- (10-1)-oriented ThCs2S3 surface (space group No. 12): ML-DFT-r2SCAN surface formation energy 0.3 J m-2